Machine-learning estimates, not calculations

Task: estimate the ML-estimated r2SCAN meta-GGA result for Ca migration by the vacancy mechanism in SiC [P63mc] (4H, on C's site, paired with a vacancy of C, charge +2).
Answer: migration barrier 4.91 eV

Q: What does estimated HSE06 hybrid DFT give for diffusion of the F_As-V_As complex in AlAs (-1 charge state)?
A: The migration barrier is 2.55 eV.

Task: estimate the estimated r2SCAN meta-GGA result for Cr hopping between interstitial positions in orthorhombic YF3 [Pnma, #62] (+2 charge state).
Answer: migration barrier 1.54 eV

Task: estimate the ML-predicted HSE06 hybrid DFT result for diffusion of the Nb_Zn-V_Zn complex in ZnSe (-1 charge state).
Answer: migration barrier 1.7 eV

Q: What does surrogate HSE06 hybrid DFT give for In migration by the interstitial mechanism in HfO2 [Pca21] (polar orthorhombic, charge +3)?
A: The migration barrier is 2.23 eV.

Task: estimate the ML-HSE06 hybrid DFT result for N hopping between interstitial positions in ordered ferroelectric Hf0.5Zr0.5O2 [Pc, #7] (-1 charge state).
Answer: migration barrier 1 eV

Q: What does surrogate r2SCAN meta-GGA give for Be migration by the interstitial mechanism in GaP [F-43m] (zinc-blende, charge +2)?
A: The migration barrier is 0.75 eV.

Task: estimate the surrogate r2SCAN meta-GGA result for Mo hopping between interstitial positions in ordered zincblende In0.5Ga0.5As [P-4m2, #115] (+3 charge state).
Answer: migration barrier 1.27 eV

Task: estimate the estimated HSE06 hybrid DFT result for diffusion of the Ba_Sc-V_Sc complex in bixbyite Sc2O3 [Ia-3, #206] (-4 charge state).
Answer: migration barrier 2.74 eV

Q: What does surrogate r2SCAN meta-GGA give for diffusion of the W_Y-V_Y complex in rhombohedral YOF [R-3m, #166] (neutral)?
A: The migration barrier is 3.52 eV.

Q: What does surrogate HSE06 hybrid DFT give for Ba hopping between interstitial positions in rutile TiO2 [P42/mnm, #136] (+2 charge state)?
A: The migration barrier is 1.6 eV.

Q: What does ML-HSE06 hybrid DFT give for Ta hopping between interstitial positions in Ge (+2 charge state)?
A: The migration barrier is 1.73 eV.

Q: What does ML-predicted r2SCAN meta-GGA give for Ge hopping between interstitial positions in rhombohedral LiTaO3 [R3c, #161] (+4 charge state)?
A: The migration barrier is 2.76 eV.

Q: What does ML-r2SCAN meta-GGA give for diffusion of the Ba_C-V_C complex in diamond-cubic C [Fd-3m, #227] (+2 charge state)?
A: The migration barrier is 8.98 eV.

Task: estimate the ML-r2SCAN meta-GGA result for diffusion of the Pd_Si-V_Si complex in Si (neutral).
Answer: migration barrier 1.21 eV

Q: What does surrogate r2SCAN meta-GGA give for Ru migration by the vacancy mechanism in TiSi2 [Fddd] (C54, on Si's site, paired with a vacancy of Si)?
A: The migration barrier is 1.41 eV.

Task: estimate the ML-predicted r2SCAN meta-GGA result for W hopping between interstitial positions in corundum Al2O3 [R-3c, #167] (+3 charge state).
Answer: migration barrier 3.61 eV

Task: estimate the ML-estimated r2SCAN meta-GGA result for W hopping between interstitial positions in bulk 2H-MoS2 [P63/mmc, #194] (+4 charge state).
Answer: migration barrier 1.45 eV

Q: What does ML-estimated HSE06 hybrid DFT give for Mn hopping between interstitial positions in CdTe (neutral)?
A: The migration barrier is 0.49 eV.

Q: What does ML-predicted r2SCAN meta-GGA give for Pd hopping between interstitial positions in zircon-type ZrSiO4 [I41/amd, #141] (neutral)?
A: The migration barrier is 0.16 eV.

Task: estimate the ML-HSE06 hybrid DFT result for I migration by the vacancy mechanism in InP [F-43m] (zinc-blende, on P's site, paired with a vacancy of P, charge +1).
Answer: migration barrier 2.58 eV

Task: estimate the estimated r2SCAN meta-GGA result for Sc migration by the vacancy mechanism in GaSb [F-43m] (zinc-blende, on Ga's site, paired with a vacancy of Ga, charge +1).
Answer: migration barrier 1.71 eV

Q: What does estimated HSE06 hybrid DFT give for N migration by the interstitial mechanism in ZnO [P63mc] (wurtzite, charge -3)?
A: The migration barrier is 1.68 eV.

Q: What does ML-estimated r2SCAN meta-GGA give for Hf hopping between interstitial positions in garnet Y3Al5O12 [Ia-3d, #230] (neutral)?
A: The migration barrier is 1.12 eV.

Task: estimate the surrogate HSE06 hybrid DFT result for Ru hopping between interstitial positions in ZnTe (+1 charge state).
Answer: migration barrier 0.87 eV

Task: estimate the ML-r2SCAN meta-GGA result for diffusion of the Mn_Ga-V_Ga complex in GaAs (+1 charge state).
Answer: migration barrier 2.28 eV

Q: What does estimated r2SCAN meta-GGA give for Y migration by the vacancy mechanism in BeO [P63mc] (wurtzite, on Be's site, paired with a vacancy of Be, charge -1)?
A: The migration barrier is 2.48 eV.

Q: What does surrogate HSE06 hybrid DFT give for diffusion of the Cl_N-V_N complex in hexagonal BN [P63/mmc, #194] (+1 charge state)?
A: The migration barrier is 6.1 eV.

Task: estimate the ML-predicted r2SCAN meta-GGA result for Cl hopping between interstitial positions in MgO (+1 charge state).
Answer: migration barrier 1.29 eV

Q: What does ML-predicted r2SCAN meta-GGA give for Cr hopping between interstitial positions in cuprite Cu2O [Pn-3m, #224] (+1 charge state)?
A: The migration barrier is 0.58 eV.

Q: What does ML-predicted r2SCAN meta-GGA give for diffusion of the Mo_Ta-V_Ta complex in rocksalt TaC [Fm-3m, #225]?
A: The migration barrier is 4.86 eV.

Q: What does ML-predicted r2SCAN meta-GGA give for Mo migration by the interstitial mechanism in WS2 [P63/mmc] (bulk 2H, charge +3)?
A: The migration barrier is 1.44 eV.